# Output of a DFT surrogate for possibly hypothetical materials

When a-Si0.59La0.25Ti0.16O1.875 is calculated with ML-r2SCAN+rVV10 (remark: a learned potential made the glass), the Young's modulus (Y) is 74 GPa.

We ran ML-DFT (r2SCAN) on Ga2 In1 O7 V1 in R-3 and found that its high-frequency dielectric constant is 5.17.

When Be1 Ga6 La3 Nd3 O19 in P2_1 is calculated with ML-hybrid DFT (HSE06) (remark: 4f levels left out), the estimated bandgap is 5.35 eV.

When Ca3 In1 Lu1 Mo2 O17 in C2/m is calculated with ML-hybrid DFT (HSE06), the high-frequency dielectric constant is 3.13.